None of the values below was calculated or measured; each is a machine-learned estimate of what the named method would yield. Some random noise has been added.

The surrogate r2SCAN impurity-modified work of separation for the Cr(110)/MnP-type NiGe(210) junction incorporating N impurities at 1.2e15 cm⁻² (remark: not checked against measurements) is about 1.00 J/m².
Question: For Bi on the Si sublattice at the SiGe(001) face beneath a layer of amorphous SrO (remark: an idealized interface; a learned potential made the glass), what is the solute segregation energy (energy with the dopant at its preferred interface site less that with it in the semiconductor) in surrogate r2SCAN? Answer: -0.3 eV.
The table lists the surrogate r2SCAN segregation energy (dopant energy at the best interface site minus that inside the semiconductor) for interstitial Cu at the ErAs/SiGe(001) interface (remark: an idealized interface) as -2.5 eV.
We report the surrogate HSE06 incremental binding energy (separate cluster and interstitial minus the combined complex, all neutral) for the defect in Si (Fd-3m) made by adding the Hf interstitial to a cluster of one Bi substituted next to a vacancy as 3.28 eV.
Our surrogate HSE06 estimate of the defect binding energy (pair and separate parts all uncharged, positive means bound) for substitutional Li on the W site adjacent to substitutional P on the Se site in monolayer WSe2 is 0.7 eV.
Entry for the Au (fcc)/Si(111) interface with As on the Si sublattice (remark: an idealized interface): surrogate r2SCAN best-site segregation energy = about -0.9 eV.
The interfacial segregation energy for the Sb_Si substitutional defect where HfB2 (AlB2 type) meets Si(001) (remark: an idealized interface), according to surrogate r2SCAN, is -1.09 eV.
The short answer is that the surrogate r2SCAN work of separation (relaxed separated slabs minus the joined interface, per unit area, with the impurity on its preferred side) for Co(0001) on Sr-ended orthorhombic perovskite-type SrHfO3(101) with 3.8e14 atoms/cm² of B between them (remark: not checked against measurements) is 2.7 J/m2.
We report the surrogate r2SCAN relaxed adhesion energy (work per area to split the interface, minimized over which surface keeps the impurity) for Cu(001) deposited over Ti at an areal density of 10.4 nm^-2 on SnO(001) (litharge structure) (remark: not checked against measurements) as 1.58 J/m2.
In this work, the interfacial work of separation (both surfaces relaxed, impurity retained by the one that binds it more strongly) for Ru(0001) bonded to rhombohedral perovskite-type LaAlO3(10-14) with 9.9e14 atoms/cm² of H in between (remark: this method failed a lab check: a work of adhesion's change between two substrates) at the surrogate r2SCAN+rVV10 level is 1.01 J/m².
Based on surrogate r2SCAN, the dopant segregation energy (best interface site relative to the semiconductor interior, negative if the interface is preferred) for Be on the Ge sublattice located at the Ge(111)/La5Si3 (relaxed from COD 1531377) boundary (remark: an idealized interface) is estimated at about -0.8 eV.
Surrogate r2SCAN+rVV10 | the Cu(111)/Hf-ended aluminium diboride-type HfB2(0001) junction incorporating 10.5 atoms/nm² of Mn (remark: this method has passed no lab check, and failed one on pairs that react) | relaxed adhesion energy (work per area to split the interface, minimized over which surface keeps the impurity) | 3.5 J/m²
In the surrogate HSE06 description of Ni at an interstitial site and Se on the Ge sublattice on neighbouring sites in germanium, the binding energy (drop in energy from two distant neutral defects to one neutral pair) is 0.81 eV.
Estimated neutral-state binding energy for the 1NN complex of Ge at a site normally held by Zr with the C_Zr substitutional defect in monoclinic ZrO2 (surrogate HSE06): 0.18 eV.
Using surrogate HSE06, we find that the pair binding energy for interstitial O directly beside N substituting for O in litharge-type SnO (remark: all defects neutral) is 0.53 eV.
